Surrogate-model predictions

compound  method  ideal work of separation [J m-2]
GeTe (110) (Fm$\bar{3}$m)/Sr$_{2}$GeSe$_{4}$ (010) (Ama2)  ML-r2SCAN+rVV10  0.46
ZnGa$_{2}$O$_{4}$ (100) (Fd$\bar{3}$m)/In$_{4}$Se$_{3}$ (010) (Pnnm)  ML-r2SCAN+rVV10  0.89